Estimates for ideal, clean interfaces

When hexagonal LaCu2 (10-11) deposited on CsCl-type TiRe (110) is calculated with ML-r2SCAN+rVV10, the work of separation is 3.2 J/m^2.
When Fm-3m PbSe(110) on I4/mmm Ba3In2O6(001) is calculated with ML-r2SCAN+rVV10, the work of separation is 0.53 J/m^2.
When pyrochlore Bi2Ir2O7 (100) deposited on β-Co (100) is calculated with ML-r2SCAN+rVV10, the work of separation is 1.92 J/m^2.
When orthorhombic Ru5Si3 (110) deposited on tetragonal Hf2Ge (211) is calculated with ML-r2SCAN+rVV10, the work of separation is 4.35 J/m^2.
When P-3m1 Ta2C(0001) on I-42d CuInS2(101) is calculated with ML-r2SCAN+rVV10 (remark: this method failed a lab check: work of separation), the work of separation is 3.27 J/m^2.
When cubic RuAl (111) deposited on tetragonal CuGaTe2 (110) is calculated with ML-r2SCAN+rVV10 (remark: this method failed a lab check: work of separation), the work of separation is 2.58 J/m^2.
We ran ML-r2SCAN+rVV10 on body-centered cubic Ta (110) deposited on hexagonal BeO (11-20) (remark: this method failed a lab check: work of separation) and found that its work of separation is 1.31 J/m^2.
We ran ML-r2SCAN+rVV10 on Pnma Pt2Ge3(100) on P-62m Pd2Si(10-10) and found that its work of separation is 3.33 J/m^2.
When cubic Cu3Au (111) deposited on cubic YMg (110) is calculated with ML-r2SCAN+rVV10, the work of separation is 2.78 J/m^2.
We ran ML-r2SCAN+rVV10 on Sr (001) deposited on Ta-terminated TaN (10−11) (tungsten carbide structure) (remark: this method has passed no lab check, and failed one on pairs that react) and found that its work of separation is 1.83 J/m^2.
When tetragonal SrWO4 (101) deposited on zircon-type NbBO4 (110) is calculated with ML-r2SCAN+rVV10, the work of separation is 0.31 J/m^2.
When tetragonal ZnGeAs2 (100) deposited on cubic GaP (110) is calculated with ML-r2SCAN+rVV10, the work of separation is 1.16 J/m^2.
When P6/mmm ZrB2(11-20) on Pm-3m YbHg(110) is calculated with ML-r2SCAN+rVV10, the work of separation is 2.36 J/m^2.
When C11b TaNi2 (110) deposited on B3 BeTe (110) is calculated with ML-r2SCAN+rVV10 (remark: this method failed a lab check: work of separation), the work of separation is 1.86 J/m^2.
When α-Co2Si (001) deposited on D8m W5Si3 (110) is calculated with ML-r2SCAN+rVV10, the work of separation is 4.38 J/m^2.
When Fm-3m Ag(100) on P63mc PbI2(0001) is calculated with ML-r2SCAN+rVV10 (remark: this method failed a lab check: work of separation), the work of separation is 0.4 J/m^2.
When hexagonal Nb3S4 (11-20) deposited on cubic CaO (100) is calculated with ML-r2SCAN+rVV10 (remark: this method failed a lab check: work of separation), the work of separation is 0.75 J/m^2.
We ran ML-r2SCAN+rVV10 on orthorhombic Pd3Te2 (010) deposited on rhombohedral Bi2Te3 (0001) (remark: this method failed a lab check: work of separation) and found that its work of separation is 0.76 J/m^2.
When hexagonal AlB2 (0001) deposited on cubic LuMg (110) is calculated with ML-r2SCAN+rVV10, the work of separation is 3.92 J/m^2.
When hexagonal Nb3Te4 (10-10) deposited on tetragonal Mo2B (001) is calculated with ML-r2SCAN+rVV10, the work of separation is 2.26 J/m^2.
We ran ML-r2SCAN+rVV10 on Mo (110) deposited on OsO2 (110) (rutile type) (remark: this method has passed no lab check, and failed one on pairs that react) and found that its work of separation is 3.95 J/m^2.
When P4/mmm FePt(001) on P-62m TaN(10-11) is calculated with ML-r2SCAN+rVV10, the work of separation is 3.9 J/m^2.
We ran ML-r2SCAN+rVV10 on tetragonal ZrSiS (001) deposited on cubic SrF2 (111) (remark: this method failed a lab check: work of separation) and found that its work of separation is 0.39 J/m^2.
When tetragonal CuAu (001) deposited on pyrite-type PdAs2 (110) is calculated with ML-r2SCAN+rVV10, the work of separation is 2.48 J/m^2.
When P-6m2 ZrTe(10-10) on P4/mmm TaRu(111) is calculated with ML-r2SCAN+rVV10, the work of separation is 2.09 J/m^2.
We ran ML-r2SCAN+rVV10 on cubic TiN (100) deposited on marcasite-type OsSb2 (101) (remark: this method failed a lab check: work of separation) and found that its work of separation is 1.41 J/m^2.
When cubic Laves phase MgCu2 (111) deposited on rhombohedral Ti2O3 (01-12) is calculated with ML-r2SCAN+rVV10, the work of separation is 1.54 J/m^2.
When Fd-3m SrPd2(100) on I41/amd TiO2(112) is calculated with ML-r2SCAN+rVV10 (remark: this method failed a lab check: work of separation), the work of separation is 1.46 J/m^2.
We ran ML-r2SCAN+rVV10 on I41/amd Sn(110) on C2/m Al2O3(100) (remark: this method failed a lab check: work of separation) and found that its work of separation is 0.32 J/m^2.
When TiSi2 (010) [Fddd] deposited on cubic YSe (100) is calculated with ML-r2SCAN+rVV10, the work of separation is 1.49 J/m^2.
When R-3m RbHoS2(10-14) on I-42d ZnCN2(100) is calculated with ML-r2SCAN+rVV10, the work of separation is 0.6 J/m^2.
We ran ML-r2SCAN+rVV10 on body-centered cubic W (110) deposited on body-centered cubic Ta (100) and found that its work of separation is 5.15 J/m^2.